ML-r2SCAN+rVV10 gives In(101) on BaSO4(100) (baryte structure) (remark: this method failed a lab check) an interfacial cleavage energy of 0.32 J m-2.
ML-HSE06 + SOC predicts that the AlAs₀.₈₇₅Sb₀.₁₂₅/AlAs₀.₈₇₅P₀.₁₂₅ heterojunction grown on GaAs(001) (remark: this method failed a lab check) has an electron barrier from AlAs₀.₈₇₅Sb₀.₁₂₅ into AlAs₀.₈₇₅P₀.₁₂₅ of -0.01 eV.
ML-r2SCAN meta-GGA gives Sr₂IrH₅ (space group I4mm) an effective mass of electrons of 0.74 m₀.
ML-r2SCAN meta-GGA gives Na₂Lu₃AgS₆ (space group Fmm2) an electronic part of the relative permittivity (ε_el) of 5.58.
ML-r2SCAN meta-GGA predicts that amorphous Mo72W19Al9 (remark: a learned potential made the glass; the modulus is about 15% above a fully relaxed glass's) has a Young's modulus E of 180 GPa.
ML-r2SCAN meta-GGA gives Cd₅PRhSeS₅ (space group Pca2₁) (temperature: 300 K) a lattice thermal conductivity without isotope scattering of 2.79 W/m·K.
ML-r2SCAN meta-GGA gives Ba₆ReB₃O₆ (space group Pnma) a bulk modulus of 59 GPa.
ML-r2SCAN with HSE06 band edges predicts that Ru on the Sb site in ScSbO₄ (space group Pnc2) (under the most favorable growth conditions for the defect) (remark: further charges may be stable) has a formation energy for E_F in the middle of the band gap of 1.11 eV.
ML-r2SCAN meta-GGA predicts that Na4Ga3Ge3O12(OH) (space group R3c) has a predicted energy gap of 3.79 eV.
ML-r2SCAN+rVV10 predicts that SnO monolayer/Ni(111) has a work of adhesion W_adh for rigid separation of 1.76 J m-2.
ML-r2SCAN+rVV10 predicts that NbF2I2 (space group Immm) has a valence-band hole effective mass of 3.19 m₀.
ML-r2SCAN meta-GGA gives the interface between TiB₂ and Si(111), with segregated Ge an interfacial energy of 1.98 J m-2.
ML-r2SCAN meta-GGA gives Mg₃TeO₆ (space group Ia3̄) a clamped-ion permittivity ε_∞ computed with the r2SCAN functional of 3.22.
ML-r2SCAN meta-GGA predicts that Mn in dilute solid solution in Ag (space group Fm3̄m) has an impurity solution energy relative to its pure element of 0.21 eV.
ML-HSE06+D3 predicts that Ag6Sn3W20Se3S44 (space group P-3m1) has a predicted energy gap of 1.08 eV.
ML-r2SCAN meta-GGA gives Ge₃TiPt₄ (space group P4/mmm) a bulk modulus of 176 GPa.
ML-r2SCAN meta-GGA gives a neutral N monovacancy in Zr₆Mg₅N (space group C2/m) (N-rich regime) a defect formation enthalpy ΔH_f of 4.08 eV.
ML-r2SCAN+rVV10 gives amorphous Si21Sb7Se72 (remark: a learned potential made the glass) a ΔE_f of -0.28 eV atom⁻¹.
ML-HSE06 hybrid DFT predicts that amorphous Al–Ta–Si–O (18.8 at.% Al, 9.8 at.% Ta, 6.3 at.% Si and 65.2 at.% O) (remark: a learned potential made the glass) has a predicted E_g including tail states of 5.01 eV.
ML-r2SCAN meta-GGA gives TaTiB₄ (space group P6/mmm) a resistivity ρ at 300 K of 7.2 μΩ·cm.
an ML model of a learned potential predicts that amorphous GeSiSbSe (atomic ratio Ge:Si:Sb:Se = 4:5:10:81) has a volumetric mass density of 4.24 g/cm3.
ML-HSE06 hybrid DFT predicts that a (0 1 1)-oriented YLiSe₂ surface (space group P2₁2₁2₁) (from the bulk band edges) has an ionization potential (IP) of 5.86 eV.
ML-HSE06 hybrid DFT gives the (401) surface of Ca8Bi8Te3Se9O8 (space group C2/m) (from the bulk band edges) an ionization potential (IP) of 4.82 eV.
ML-r2SCAN meta-GGA predicts that the interface between Au₃In and Ge(001) has an interfacial energy of 0.46 J m-2.
ML-r2SCAN meta-GGA predicts that Cd₂Al₂O₅ (space group R3m) has a heat of formation of -2.23 eV atom⁻¹.
ML-r2SCAN meta-GGA predicts that crystalline Ta₃LaN₄ deposited on a-Al₂O₃ (remark: a learned potential made the glass) has a work of adhesion W_ad for rigid separation of 1.37 J m-2.
ML-HSE06 hybrid DFT predicts that HAgHg₂F₆ (space group P4₃2₁2) has a predicted energy gap of 2.15 eV.
ML-r2SCAN with HSE06 band edges predicts that Gd on the Zn site in RbZn₂(HPO₄)(PO₄) (space group P1̄) (remark: further charges may be stable; 4f levels left out) has a (+1/0) level relative to the valence band maximum of 5.08 eV.
ML-r2SCAN meta-GGA predicts that CaZn₂O₃ (space group Cc) (temperature: 300 K) has a lattice thermal conductivity without isotope scattering of 6.9 W/m·K.
an ML model of a dielectric-dependent hybrid + SOC gives the La₀.₅Bi₀.₅ScO₃/LaAl₀.₅Lu₀.₅O₃ heterojunction grown on NdGaO₃(001) (remark: this method failed a lab check) an electron barrier from La₀.₅Bi₀.₅ScO₃ into LaAl₀.₅Lu₀.₅O₃ of 2.14 eV.
ML-r2SCAN meta-GGA predicts that FrAuTl₂ (space group Cmcm) has a free-carrier plasma frequency of 3.49 eV.
ML-r2SCAN+rVV10 predicts that amorphous Hf–Si–Zr–O–N (13.1 at.% Hf, 13.1 at.% Si, 9.2 at.% Zr, 52.3 at.% O and 12.3 at.% N) (remark: a learned potential made the glass) has a ΔE_f of -3.00 eV atom⁻¹.